Estimates from a network trained on simulations for possibly hypothetical materials (not first-principles results)

With ML-r²SCAN, we obtain for HfZrSi$_2$Ag$_2$Ge$_2$ (No. 139) a spectral width of the hyperbolic regime of 0.000 eV. Calculations on Nd$_8$As$_3$SbS$_4$ (No. 139) with ML-r2SCAN+rVV10 yield a spectral width of the hyperbolic regime of 0.000 eV. With ML-r²SCAN, we obtain for Fe2SbGe (Pmmm) a spectral width of the hyperbolic regime of 0.000 eV. With ML-r²SCAN, we obtain for In$_8$GeAs$_3$Sb$_4$ (No. 166) a spectral width of the hyperbolic regime of 0.000 eV.